Estimated by a model fitted to DFT

ML-predicted r2SCAN+rVV10 gives a film of I4_1/amd Mo2N(001) on Fm-3m CaSe(100) (remark: this method failed a lab check: work of separation) a work of separation of 1.15 J/m2.